Estimates for ideal, clean interfaces

Task: estimate the surrogate r2SCAN+rVV10 result for TiRe(110) (Pm-3m) on top of SrS2(100) (I4/mcm) (remark: this method failed a lab check: work of separation).
Answer: interfacial work of separation 3.02 J m⁻²

Q: What does surrogate r2SCAN+rVV10 give for Mo3B2(110) (P4/mbm) on top of Dy2O3(110) (Ia-3) (remark: this method failed a lab check: work of separation)?
A: The interfacial work of separation is 2.29 J m⁻².

Task: estimate the surrogate r2SCAN+rVV10 result for Ba2ZnO3(001) (C2/c) on top of ZnGa2O4(100) (Fd-3m).
Answer: interfacial work of separation 2.15 J m⁻²

Task: estimate the surrogate r2SCAN+rVV10 result for CdF2(111) (Fm-3m) on top of CrGeTe3(0001) (R-3).
Answer: interfacial work of separation 0.45 J m⁻²

Task: estimate the surrogate r2SCAN+rVV10 result for NbSb2(001) (C2/m) on top of Sc4C3(110) (I-43d) (remark: this method failed a lab check: work of separation).
Answer: interfacial work of separation 2.49 J m⁻²

Q: What does surrogate r2SCAN+rVV10 give for Os(0001) on Ti2N(101) (anti-rutile structure) (remark: this method has passed no lab check, and failed one on pairs that react)?
A: The interfacial work of separation is 4.03 J m⁻².

Q: What does surrogate r2SCAN+rVV10 give for P42/n Nb3Si(100) on Pm-3m Po(100)?
A: The interfacial work of separation is 2.06 J m⁻².

Q: What does surrogate r2SCAN+rVV10 give for LiPb(10-11) (R-3m) on top of GeO2(100) (P4_2/mnm) (remark: this method failed a lab check: work of separation)?
A: The interfacial work of separation is 1.2 J m⁻².

Task: estimate the surrogate r2SCAN+rVV10 result for Pnma BaH2(100) on Pnma SrHfO3(101).
Answer: interfacial work of separation 1.67 J m⁻²

Task: estimate the surrogate r2SCAN+rVV10 result for Mo5Si3(100) (I4/mcm) on top of Ho(10-11) (P6_3/mmc).
Answer: interfacial work of separation 3.48 J m⁻²

Task: estimate the surrogate r2SCAN+rVV10 result for Nb2Se(100) (C2/m) on top of Ag2O(110) (Pn-3m) (remark: this method failed a lab check: work of separation).
Answer: interfacial work of separation 3.17 J m⁻²

Task: estimate the surrogate r2SCAN+rVV10 result for RuAl(110) on TaSi2(0001) (C40 structure) (remark: this method has passed no lab check, and failed one on pairs that react).
Answer: interfacial work of separation 4.86 J m⁻²

Q: What does surrogate r2SCAN+rVV10 give for CaO(100) (Fm-3m) on top of RuAl2(111) (Fddd)?
A: The interfacial work of separation is 1.28 J m⁻².

Task: estimate the surrogate r2SCAN+rVV10 result for NiB(010) (Cmcm) on top of InTe(100) (Fm-3m).
Answer: interfacial work of separation 1.1 J m⁻²

Task: estimate the surrogate r2SCAN+rVV10 result for CoGe(001) (C2/m) on top of YMg(110) (Pm-3m).
Answer: interfacial work of separation 3.28 J m⁻²

Task: estimate the surrogate r2SCAN+rVV10 result for Cu(111) (Fm-3m) on top of MoO2(101) (P4_2/mnm).
Answer: interfacial work of separation 1.7 J m⁻²

Q: What does surrogate r2SCAN+rVV10 give for I-42d MgGeAs2(110) on I-42d AgAlSe2(110)?
A: The interfacial work of separation is 1.18 J m⁻².

Task: estimate the surrogate r2SCAN+rVV10 result for Pd2Si(10-10) (P-62m) on top of Nb(110) (Im-3m).
Answer: interfacial work of separation 4.04 J m⁻²

Q: What does surrogate r2SCAN+rVV10 give for P4/mmm CoPt(101) on Pmn21 Te2SO7(110) (remark: this method failed a lab check: work of separation)?
A: The interfacial work of separation is 1.01 J m⁻².

Task: estimate the surrogate r2SCAN+rVV10 result for Fm-3m ScS(100) on P-4m2 AlInAs2(100) [zincblende (110)] (remark: this method failed a lab check: work of separation).
Answer: interfacial work of separation 0.71 J m⁻²

Task: estimate the surrogate r2SCAN+rVV10 result for Pb(111) (Fm-3m) on top of KLaO2(0001) (R-3m) (remark: this method failed a lab check: work of separation).
Answer: interfacial work of separation 0.32 J m⁻²

Q: What does surrogate r2SCAN+rVV10 give for Mn2Au(001) (I4/mmm) on top of ZrB2(0001) (P6/mmm)?
A: The interfacial work of separation is 4.74 J m⁻².

Task: estimate the surrogate r2SCAN+rVV10 result for Ta3B2(110) (P4/mbm) on top of ZnSnO3(11-20) (R3c) (remark: this method failed a lab check: work of separation).
Answer: interfacial work of separation 4.17 J m⁻²

Task: estimate the surrogate r2SCAN+rVV10 result for Cmcm YGe(001) on F-43m SiGe(110) (remark: this method failed a lab check: work of separation).
Answer: interfacial work of separation 1.71 J m⁻²

Q: What does surrogate r2SCAN+rVV10 give for C(0001) (P6_3/mmc) on top of Mn2Au(001) (I4/mmm)?
A: The interfacial work of separation is 0.63 J m⁻².

Q: What does surrogate r2SCAN+rVV10 give for K3OI(110) (Pm-3m) on top of BeSe(100) (F-43m)?
A: The interfacial work of separation is 0.42 J m⁻².

Q: What does surrogate r2SCAN+rVV10 give for ScB2(0001) (P6/mmm) on top of Ru(10-11) (P6_3/mmc)?
A: The interfacial work of separation is 5.89 J m⁻².

Q: What does surrogate r2SCAN+rVV10 give for P63/mmc Nb4AlC3(0001) on Fm-3m KF(100) (remark: this method failed a lab check: work of separation)?
A: The interfacial work of separation is 0.39 J m⁻².

Q: What does surrogate r2SCAN+rVV10 give for Ta5B6(010) (Cmmm) on top of Pb3O4(100) (Pbam) (remark: this method failed a lab check: work of separation)?
A: The interfacial work of separation is 2.87 J m⁻².

Q: What does surrogate r2SCAN+rVV10 give for Cmcm TaB(111) on Pm-3m ScRh3(100)?
A: The interfacial work of separation is 5.58 J m⁻².

Q: What does surrogate r2SCAN+rVV10 give for Zr2Ni(101) (I4/mcm) on top of TiGe2(010) (Fddd)?
A: The interfacial work of separation is 3.09 J m⁻².

Task: estimate the surrogate r2SCAN+rVV10 result for Al2O3(100) (C2/m) on top of GeS(100) (Pnma).
Answer: interfacial work of separation 0.4 J m⁻²